KAgMoO2F4 (0 0 1) (P4/nmm), from the bulk band edges
functional: ML-HSE06
ionization potential: 7.44 eV

Y2CdNi6H22C22N8 (R3m), (11-20) surface, from the bulk band edges
functional: ML-r2SCAN+rVV10
ionization potential: 5.07 eV

Sr2CuGe2O7 (1 0 0) (P-42_1m), from the bulk band edges
functional: ML-r2SCAN
ionization potential: 6.24 eV

Mg2(SO4)S (P2221), (110) surface, from the bulk band edges
functional: ML-r2SCAN
ionization potential: 6.24 eV

CaGa2P2 (10-10) (R-3m), from the bulk band edges
functional: ML-HSE06
ionization potential: 2.90 eV

Y2Te3 (1 0 0) (P2_1/c), from the bulk band edges
functional: ML-r2SCAN+rVV10
ionization potential: 5.38 eV

Ca2ScMoO6 (1 0 0) (P2_1/c), from the bulk band edges
functional: ML-r2SCAN+U
ionization potential: 4.34 eV

Li3GaS3 (1 0 0) (P2_1/c), from the bulk band edges
functional: ML-r2SCAN
ionization potential: 5.92 eV